ML-GW (G0W0 from r²SCAN) predicts that GdSnTaO$_{6}$ in No. 14 has a predicted band gap of 5.66 eV.
ML-r2SCAN gives the cesium metaphosphate (1 0 0) surface in No. 114 an ionization potential of 6.17 eV.
ML-r2SCAN gives K8Zn11GeTe16 in C2 a predicted band gap of 1.74 eV.
ML-r2SCAN predicts that ZrCoGa in P-62m (remark: without LO-TO splitting) has a highest zone-center phonon frequency of 248 cm⁻¹.
ML-r2SCAN gives amorphous SiO$_{2}$/HfO$_{2}$ with a mixed-oxide dipole layer (75% Sn, 25% V) (remark: a learned potential made the glass; this method failed a lab check; the HfO2 is largely crystalline) a threshold shift of -0.080 V.
ML-r²SCAN+rVV10 predicts that the Na$_{4}$GaBr$_{5}$ (1 0 -2) surface in No. 12 has a surface energy of 0.26 J/m².
ML-r2SCAN gives LiPdAl$_{2}$ in No. 225 a shear modulus of 65 GPa.
ML-r²SCAN+rVV10 gives amorphous Sn$_{19.6}$Ge$_{11.5}$In$_{2.7}$O$_{66.2}$ (remark: a learned potential made the glass) a Young's modulus of 104 GPa.
ML-r²SCAN, quasi-harmonic to first order predicts that orthorhombic perovskite praseodymium indate has a mean linear thermal expansion at 300 K by r2SCAN of 7.9 10⁻⁶/K.
an ML model of the study of adsorption in HSE06 (starting from r²SCAN's structures) gives the (12-32) surface of GeOs4Te7 in R3 an adsorption energy of CH3 by HSE06 of 0.34 eV.
ML-HSE06 predicts that K$_{2}$TlSb$_{4}$AsO$_{14}$ in No. 148 has a formation energy of -1.37 eV per atom.
ML-HSE06 with spin–orbit coupling gives the In$_{0.5}$Al$_{0.3125}$Ga$_{0.1875}$As/GaAs$_{1-x}$Sb$_{x}$ (x = 0.5625) heterojunction on AlP$_{0.25}$Sb$_{0.75}$(001) (remark: this method failed a lab check) an electron barrier from the first layer into the second of 0.15 eV.
ML-r2SCAN predicts that crystalline Nb3Ta on amorphous HfO2 (remark: a learned potential made the glass; this method failed a lab check) has an effective work function of 3.76 eV.
ML-r²SCAN+rVV10 predicts that RbCrTe$_{2}$ in No. 166 (remark: without LO-TO splitting) has a highest zone-center phonon frequency of 222 cm⁻¹.
ML-r²SCAN+rVV10 predicts that C11H10ClN3O in P-1 has a hole mass of 8.3 m_e.
ML-r²SCAN+rVV10 predicts that amorphous Zr$_{28.8}$Ta$_{3.9}$O$_{67.3}$ (remark: a learned potential made the glass) has a formation energy of -3.58 eV/atom.
ML-r2SCAN predicts that SrMg$_{2}$Zn$_{14}$Pd in No. 60 has a plasma frequency of 4.81 eV.
ML-r2SCAN predicts that the distrontium silicide (0 0 1) surface in No. 62 has a surface energy of 0.62 J/m².
ML-r2SCAN predicts that RaLa$_{2}$O$_{4}$ in No. 227 has a bulk modulus of 92 GPa.
ML-r²SCAN+rVV10 with HSE06 band edges predicts that tetragonal Mn$_{3}$Ga (001) deposited on yellow TlI (010) (remark: this method failed a lab check) has an electron barrier of 0.58 eV.
ML-r2SCAN predicts that V$_{3}$CrIr$_{4}$ in No. 12 has a formation energy of -0.47 eV per atom.
ML-r²SCAN with HSE06's shift gives amorphous B54La34Zr12 oxynitride with 72% N (remark: a learned potential made the glass; this method failed a lab check) a predicted Tauc gap of 3.33 eV.
ML-r²SCAN+rVV10 with HSE06 band edges predicts that 4H-CdBr$_{2}$ (0001) [4H polytype] deposited on cubic BaSnO$_{3}$ (110) has a valence offset (film less substrate) of -0.31 eV.
an ML model of a dielectric-dependent hybrid with spin–orbit coupling predicts that the Y$_{0.5}$Bi$_{0.5}$Sc$_{0.5}$In$_{0.5}$O$_{3}$/PbSnO$_{3}$ heterojunction on BiScO$_{3}$(001) (remark: this method failed a lab check) has a hole barrier from the first layer into the second of 0.23 eV.